Neural-network predictions for possibly hypothetical materials (not calculations):

[ML-r²SCAN] Ca2Sr3NiGa5 (space group P-6m2): ε2^inter(5 eV) = 4.89
[ML-r²SCAN] Fe2Au6Ho (space group P4/mmm): ε2^inter(5 eV) = 6.44
[ML-r²SCAN] Sr21Mg4ZnAu2 (space group Cmcm): ε2^inter(5 eV) = 2.08
[ML-r²SCAN+rVV10] RuMgLa2 (space group Cmcm): ε2^inter(5 eV) = 5.90
[ML-r²SCAN+rVV10] ScY2Te3 (space group R-3c): ε2^inter(5 eV) = 9.4
[ML-r²SCAN] Al3Cu2SnIn3 (space group P-62m): ε2^inter(5 eV) = 2.63
[ML-r²SCAN] La3Mg5Zn3Si2Pt4 (space group I-4m2): ε2^inter(5 eV) = 6.98
[ML-r²SCAN] WMo2GaNbY2N (space group C2221): ε2^inter(5 eV) = 9.6